Surrogate-model predictions

Within ML-estimated r2SCAN+rVV10, CrB4 (100) deposited on ZnIn2Se4 (001) (remark: this method failed a lab check: work of separation) is found to have a work per unit area to separate the interface into two free surfaces of 2.64 J/m^2.
LaRh2 (111) deposited on LiO (0001) was studied in ML-estimated r2SCAN+rVV10 (remark: this method failed a lab check: work of separation), where its work per unit area to separate the interface into two free surfaces equals 4.17 J/m^2.
R-3m BaGeF6(01-12) on Fm-3m Li2S(110) was studied in ML-estimated r2SCAN+rVV10, where its work per unit area to separate the interface into two free surfaces equals 0.6 J/m^2.
Within ML-estimated r2SCAN+rVV10, AuZn (100) deposited on Ni3S2 (10-11) is found to have a work per unit area to separate the interface into two free surfaces of 1.79 J/m^2.